Estimates, from a fitted model

# ML-estimated stiffness coefficient C11 [GPa]; ML-estimated volume per atom [Å^3]
CeCd<sub>2</sub>Si<sub>2</sub> | 123, 21.3
Ga(BrO<sub>3</sub>)<sub>3</sub> | 61, 14.77
K<sub>2</sub>AgSbI<sub>6</sub> | 28.9, 40.4
Fe2CeSi2 (I4/mmm) | 184, 16.07
V<sub>0.8</sub>Cr<sub>0.2</sub> | 248, 13.35
ZrTe<sub>0.05</sub>Se<sub>0.95</sub>O | 179, 17.93
Ni<sub>1.8</sub>Cu<sub>1.2</sub>Si | 249, 11.24
Cd<sub>2</sub>Sn | 67, 25.5
Mn<sub>2.43</sub>Zn<sub>0.47</sub>Ba<sub>0.114</sub>Te<sub>0.006</sub>Al<sub>1.98</sub>Si<sub>3</sub>O<sub>12</sub> | 302, 10.03
SnC (tin carbide) | 258, 15.80
ordered Al<sub>0.5</sub>In<sub>0.5</sub>As | 101, 25.0
In<sub>3</sub>Ga<sub>4</sub>As<sub>7</sub> | 104, 24.8
AlNi<sub>0.93</sub>Rh<sub>0.07</sub> | 218, 12.16
Li6FeF8 | 102, 9.61
Cu<sub>0.9977</sub>Pd<sub>0.0023</sub> | 170, 11.74
Ba<sub>2</sub>HoAgTe<sub>4</sub> | 66, 34.0
Ca<sub>2</sub>NiAg<sub>2</sub>Se<sub>2</sub>O<sub>2</sub> | 134, 16.80
Ge<sub>0.31</sub>Gd<sub>0.69</sub>O<sub>1.909</sub> | 200, 13.61
Y<sub>3</sub>Cu<sub>2</sub> | 75, 24.3
Be0.95Cd0.05S | 151, 14.80
MnGaCu<sub>2</sub> | 123, 13.18
MgNbV | 163, 17.64
Y2Zr2Se7 | 105, 24.7
ZrLaFe | 85, 23.4
GdCrFeAuF12 | 57, 14.57
LuFe<sub>2</sub>CO<sub>2</sub> | 281, 11.47
Y<sub>4</sub>PdGa<sub>12</sub> | 149, 18.70
Fe<sub>0.77</sub>Pd<sub>0.23</sub> | 174, 13.24
AgCoS2 (I-42d) | 117, 17.72
Ag<sub>0.75</sub>Cr<sub>0.25</sub> | 117, 16.87
SiAl3 | 124, 16.85
Pb<sub>3</sub>Ge<sub>7</sub> | 89, 27.1